Surrogate-model predictions

According to estimated HSE, the Te-Fe pair (Te(O)–Feᵢ) in A-type lanthanum oxide (remark: shallow levels aren't counted) has a transition level ε(+7/+5) measured from the VBM of 0.63 eV.
At the ML-estimated HSE level, diffusion of O-site Se via O vacancies in tetragonal zirconia (charge state +2) shows a migration barrier of 1.84 eV.
According to ML-estimated HSE, the Ni-P pair (Ni(W)–P(W)) in 2H-tungsten disulfide has an E_bind for neutral defects (> 0 is attractive) of 0.16 eV.
At the surrogate HSE level, diffusion of interstitial Mn in diamond-cubic silicon (charge state +3) shows a migration barrier of 0.92 eV.
According to ML-estimated r²SCAN, diffusion of interstitial Cu in rhombohedral lanthanum aluminate (charge state 0) has a migration barrier of 1.23 eV.
According to ML-HSE, the Sb-Si pair (Sb(Hf)–Si(Hf)) in HZO (#7) (an ordered alloy) has an E_bind for neutral defects (> 0 is attractive) of 0.3 eV.
At the surrogate HSE level, the N-Y pair (N(O)–Y(Si)) in quartz (silica) (#154) shows an E_bind for N(O)⁺¹ + Y(Si)⁺¹ -> (N(O)–Y(Si))⁺² (> 0 is attractive) of 2.82 eV.
At the ML-estimated HSE level, the N-P pair (N(O)–P(O)) in beta-gallium oxide (#12) shows an E_bind for N(O)⁻¹ + P(O)⁺¹ -> (N(O)–P(O))⁰ (> 0 is attractive) of 1.75 eV.
At the ML-HSE level, the Mo-N pair (Mo(Si)–N(O)) in sinoite (disilicon dinitride oxide) shows an E_bind for n-type limit, EF = Ec (> 0 is attractive) of -1.07 eV.
According to surrogate HSE, the Ge-Ti pair (Ge(C)–Ti(C)) in 3C-silicon carbide (#216) has an E_bind for Ge(C)⁰ + Ti(C)⁰ -> (Ge(C)–Ti(C))⁰ (> 0 is attractive) of -0.06 eV.
According to estimated HSE, the Li-Mo pair (Li(Al)–Mo(Al)) in wurtzite aluminum nitride has an E_bind for n-type limit, EF = Ec (> 0 is attractive) of -0.67 eV.
According to ML-HSE, As on O's site next to Ti on Hf's site in monoclinic HfO2 (P21/c) (remark: shallow levels aren't counted) has a transition level ε(-2/-3) measured from the VBM of 5.67 eV.